Properties predicted by machine learning for real and hypothetical materials (not calculations).

RuV3O9 in C2/m, No. 12 was studied in ML-r2SCAN+U (remark: without LO-TO splitting), where its highest optical phonon frequency at Γ equals 979 cm⁻¹.